Machine-learning estimates for real and hypothetical materials (not simulated directly).

amorphous Ga$_{27}$Te$_{20}$Ge$_{12}$Si$_{41}$ was studied in ML-r2SCAN+rVV10 (remark: a learned potential made the glass), where its mass density ρ$_m$ equals 4.49 g/cm^3.
amorphous Se58Zn16Ga13Y13 oxide was studied in ML-r2SCAN+rVV10 (remark: a learned potential made the glass), where its mass density ρ$_m$ equals 4.50 g/cm^3.
amorphous 72.4In$_2$O$_3$-22.4SiO$_2$-5.2ZnO (mol%) was studied in ML-r2SCAN+rVV10 (remark: a learned potential made the glass), where its mass density ρ$_m$ equals 6.31 g/cm^3.
Within ML-r2SCAN+rVV10, amorphous Nb38Al32Ti26Ta4 oxide (remark: a learned potential made the glass) is found to have a mass density ρ$_m$ of 4.20 g/cm^3.
amorphous 66SiO$_2$-34ZrO$_2$ (mol%) was studied in ML-r2SCAN+rVV10 (remark: a learned potential made the glass), where its mass density ρ$_m$ equals 3.18 g/cm^3.
Within ML-r2SCAN+rVV10, amorphous 82.5SiO$_2$-11.6BaO-5.8K$_2$O (mol%) (remark: a learned potential made the glass) is found to have a mass density ρ$_m$ of 2.70 g/cm^3.
amorphous Ge36Al28Se36 was studied in ML-r2SCAN+rVV10 (remark: a learned potential made the glass), where its mass density ρ$_m$ equals 4.32 g/cm^3.
Within ML-r2SCAN meta-GGA, amorphous Zr75Al25 (remark: a learned potential made the glass) is found to have a mass density ρ$_m$ of 5.81 g/cm^3.